Estimates, from a fitted model

Inset: Eu2SiSe4 (space group P21/c); ML-estimated refractive index = 2.5. Inset: Cs3Mg2Cl6.9H0.1; ML-estimated band gap = 6.1 eV. Inset: Ga2SiPbS1.8Se4.2; ML-estimated band gap = 2.3 eV. Inset: Fe5Er3O12; ML-estimated thermal conductivity k = 0.066 W/(cm K). Inset: KB4.92O0.75; ML-estimated formation enthalpy = -0.74 eV per atom. Inset: hexagonal SrCu [P63/mmc]; ML-estimated lattice constant a = 4.469 Angstrom. Inset: B11.28Al0.72S; ML-estimated C13 = 55 GPa. Inset: Mo3Al2Ca5C4; ML-estimated shear modulus = 54 GPa. Inset: NiBiO2.4S0.6; ML-estimated band gap = 1.3 eV. Inset: MnNa3SiCO7; ML-estimated refractive index = 1.5. Inset: In1.8Cu0.2Se2.01; ML-estimated band gap = 1.1 eV. Inset: SnMgAs2; ML-estimated thermal conductivity k = 0.038 W/(cm K).